Machine-learning estimates, not calculations

crystal	symmetry	case	theory	remark	result
bulk hexagonal BN	-	nearest-neighbour pair of the As-on-B substitution and one Mn atom in an interstitial position	estimated HSE06	shallow levels aren't counted	+4/+2 thermodynamic level (from VBM) 0.68 eV
bixbyite In2O3	Ia-3	1NN complex of the Se_O substitutional defect with a single Sc atom replacing In	surrogate HSE06	-	binding energy (positive if they attract) (Sc_In(0) + Se_O(+4) → Sc_In–Se_O(+4)) 0.51 eV
hafnon, HfSiO4	-	Be atom at an interstitial site beside Mo substituting for Hf	ML-predicted HSE06	shallow levels aren't counted	-1/-2 level relative to the VBM 6.23 eV
rutile SnO2	-	complex of an O atom occupying a Sn site and substitutional Ta on the Sn sublattice	surrogate HSE06	-	binding energy (positive if they attract) (O_Sn(-2) + Ta_Sn(+1) → O_Sn–Ta_Sn(-1)) 1.64 eV
zinc-blende GaAs	-	1NN complex of the Y_Ga substitutional defect with the Hf_Ga substitutional defect	ML-predicted HSE06	-	binding energy evaluated at the valence band's top 0.02 eV
α-quartz SiO2	-	single F atom replacing O and the Ca_Si substitutional defect side by side	ML-estimated HSE06	-	binding energy associated with Ca_Si(0) + F_O(+1) → Ca_Si–F_O(+1) 2.34 eV
HfZrO4	Pc	Ag_Zr substitutional defect paired with P occupying one Zr site at nearest-neighbour distance, an ordered alloy	ML-estimated HSE06	shallow levels aren't counted	depth of the +2/+1 level below the CBM 5.19 eV
Y2O3	Ia-3	Nb_int in charge state +5, bixbyite	ML-predicted HSE06	-	migration barrier 1.99 eV
monoclinic ZrO2	P21/c	complex of N on the O sublattice and one Mn atom in an interstitial position at nearest-neighbour separation	ML-HSE06	shallow levels aren't counted	transition level above valence band (-1/-2) 4.8 eV
rutile GeO2	P42/mnm	Zr_Ge-Zr_Ge pair	ML-estimated HSE06	-	binding energy for all-neutral constituents 0.1 eV
c-Si	-	Cr_i-F_i pair	estimated HSE06	shallow levels aren't counted	transition level above valence band (+2/0) 0.24 eV
monoclinic HfO2	-	interstitial Be atom in the first coordination shell of Ni substituting for Hf	estimated HSE06	-	pair binding energy at total charge -1 2.2 eV
4H-SiC	-	one P atom in place of a host Si atom as a nearest neighbour of the Y_Si substitutional defect	ML-estimated HSE06	-	binding energy at E_F = the conduction band's bottom 0.6 eV
hexagonal GaN	-	interstitial Ga paired with Hf substituting for Ga at nearest-neighbour distance	surrogate HSE06	-	stabilization energy of the pair in Hf_Ga(+1) + Ga_i(+1) + 2 e⁻ → Hf_Ga–Ga_i(0) 0.65 eV
β-Ga2O3	-	nearest-neighbor pair of a W_Ga substitution and substitutional sulfur on the oxygen sublattice	ML-HSE06	-	binding energy associated with S_O(0) + W_Ga(+2) → S_O–W_Ga(+2) -0.17 eV
θ-Al2O3	-	nearest-neighbor pair of a Be atom at an interstitial site and substitutional N on the O sublattice	ML-HSE06	shallow levels aren't counted	ε(+3/+2) referenced to the valence band edge 0.12 eV
zinc-blende CdTe	-	Ge interstitial, q = +2	ML-predicted r2SCAN	-	energy barrier for diffusion (excluding formation) 0.81 eV
2H-WS2	P63/mmc	P_W substitution next to a Li_i interstitial	surrogate HSE06	-	binding energy with the Fermi level at the valence band's top 0.52 eV
β-Si3N4	-	nearest-neighbor pair of Y at a Si site and Sr at a Si site	ML-HSE06	-	binding energy evaluated at the valence band's top 1.1 eV
fluorite CaF2	-	copper interstitial beside magnesium in place of one calcium atom	ML-predicted HSE06	-	binding energy for Mg_Ca(0) + Cu_i(+2) → Mg_Ca–Cu_i(+2) 0.52 eV
MgO	-	-1 state of the interstitial Cl atom, rock-salt	surrogate HSE06	-	migration barrier 1.58 eV
wurtzite AlN	P63mc	Sn_Al-Zr_Al complex	ML-predicted HSE06	-	binding energy for Sn_Al(+1) + Zr_Al(+1) → Sn_Al–Zr_Al(+2) -0.55 eV
rhombohedral LaAlO3	R-3c	Hf on Al's site next to interstitial Cu	ML-predicted HSE06	shallow levels aren't counted	energy of the +3/+2 transition above the valence band top 2 eV
cubic diamond (C)	-	Sn_C substitutional defect next to the F_i defect	surrogate HSE06	-	complex binding energy for total charge -1 0.04 eV